Surrogate-model predictions for possibly hypothetical materials:

| Crystal | Space group | System | Theory | Remark | Result |
|---|---|---|---|---|---|
| Hf-Zr-Zn compound Hf<sub>2</sub>ZrZn | Cmcm | - | ML-r2SCAN | - | predicted band gap with spin-orbit coupling 0.0 eV |
| MgS<sub>0.625</sub>Te<sub>0.375</sub>/InP, strained to Zn<sub>0.625</sub>Cd<sub>0.375</sub>Se (001) | - | - | ML-HSE06 + spin-orbit coupling | - | predicted first layer's gap 2.7 eV |
| lanthanum titanium oxide La<sub>10</sub>Ti<sub>8</sub>O<sub>3</sub> | P-62m | - | ML-r2SCAN | - | reflectance (550 nm) 62 % |
| Zr(0001)/La<sub>2</sub>Hf<sub>2</sub>O<sub>7</sub>(110) | - | - | ML-r2SCAN+rVV10 with HSE06 band edges | this method failed a lab check | hole barrier 4.3 eV |
| barium magnesium chromium oxide Ba<sub>2</sub>MgCrO<sub>6</sub> | Fm-3m | - | ML-r2SCAN | - | mean sound speed 4.0 km/s |
| magnesium lead chromium fluoride MgPbCrF<sub>6</sub> | Imma | - | ML-r2SCAN+U | - | largest atomic moment 3.0 μB |
| Al<sub>2</sub>SbAs | I-42d | Te on the Sb site (TeSb), at the allowed chemical potentials that minimize its formation energy | ML-r2SCAN+rVV10 with HSE06 band edges | further charges may be stable | formation energy with Fermi level at valence band top (charge 0) 1.2 eV |
| Y<sub>8</sub>Mo<sub>4</sub>Ir<sub>4</sub>PdRu<sub>3</sub> | P2/m | - | ML-r2SCAN | - | log moment slope with log volume 5.3 |
| calcium bismuth oxide CaBi<sub>2</sub>O<sub>4</sub> | I4<sub>1</sub> | - | ML-r2SCAN | - | highest polar longitudinal frequency 586 cm-1 |
| holmium iron arsenide Ho<sub>3</sub>FeAs<sub>7</sub> | Cmcm | - | ML-r2SCAN | - | transverse sound speed 2.5 km/s |
| LiBiSeS | P21/c | - | ML-r2SCAN+rVV10 | - | cohesive energy 3.3 eV/atom |
| Na<sub>7</sub>CN<sub>2</sub> | P-3m1 | - | ML-r2SCAN | - | states at the Fermi level 0.26 per eV per atom |
| bismuth zinc indium oxide BiZn<sub>2</sub>InO<sub>6</sub> | R3 | - | ML-r2SCAN | - | density 7.7 g/cm³ |
| In5Sb3Se3 | Pmm2 | - | ML-r2SCAN+rVV10 and r2SCAN | - | strongest infrared line 179 cm-1 |
| yttrium tungsten oxide Y<sub>2</sub>W<sub>3</sub>O<sub>12</sub> | Pbcn | N on the O site (NO), at the allowed chemical potentials that minimize its formation energy | ML-r2SCAN with HSE06 band edges | further charges may be stable | formation energy with Fermi level at valence band top (charge -1) 6.1 eV |
| Sc-Rh-Ag-Bi compound Sc<sub>3</sub>RhAg<sub>2</sub>Bi<sub>3</sub> | P-62m | - | ML-r2SCAN | - | interband ε2 (3 eV) 19 |
| Zr<sub>3</sub>Zn<sub>4</sub>Ga<sub>3</sub>Ru<sub>12</sub>Pt<sub>2</sub> | P4/mmm | - | ML-r2SCAN | - | least unscreened plasma energy over polarisations 2.6 eV |
| Ti<sub>5</sub>Tl<sub>6</sub>VNi<sub>4</sub>Pd<sub>10</sub> | P4/nmm | - | ML-r2SCAN | - | elastic constant (C11) 172 GPa |
| aluminum indium fluoride AlInF<sub>6</sub> | R-3 | 300 K | ML-r2SCAN+U | - | heat capacity weighted anharmonic linewidth percent of frequency 2.4 |
| thallium lithium magnesium sulfide TlLiMg<sub>2</sub>S<sub>4</sub> | I-42m | - | ML-r2SCAN shifted to the HSE06 gap | - | refractive index at 589 nm (across c) 2.3 |
| ZnSiAs2 | I-42d | interstitial As | ML-HSE06 | further charges may be stable | transition level below conduction band (0/-1) 0.7 eV |
| Ca-Pt-Ga compound Ca<sub>2</sub>Pt<sub>2</sub>Ga | P6<sub>3</sub>/mmc | - | ML-r2SCAN | - | daylight through a 10 nm film 43 % |
| cadmium manganese oxide Cd<sub>5</sub>Mn<sub>2</sub>O<sub>8</sub> | Immm | - | ML-r2SCAN+U | - | Poisson ratio 0.35 |
| PbTi2SnO6 | P4/mmm | - | ML-r2SCAN | - | hole density of states mass 1.7 m_e |